# A fitted model's guesses

Compound & Symmetry & Method & K [GPa] \\
\hline
Ca₂NiZnN₂ & P4₂/mnm, no. 136 & ML-r2SCAN & 97 \\
Te₂MgSiSe₄ & P2₁, no. 4 & ML-r2SCAN & 20 \\
Ti₄SiC₂As & P-6m2, no. 187 & ML-r2SCAN & 176 \\
Hf₂ZrSbO₈ & Cmmm, no. 65 & ML-r²SCAN+U & 199 \\
CaZn₂AlGe & I-4m2, no. 119 & ML-r2SCAN & 67 \\
Hf₂Co₂AlBi & I-42d, no. 122 & ML-r2SCAN & 137 \\
SrCoP₂ & Cmcm, no. 63 & ML-r2SCAN & 91 \\
KFeAsO₄ & Pnma, no. 62 & ML-r2SCAN & 68 \\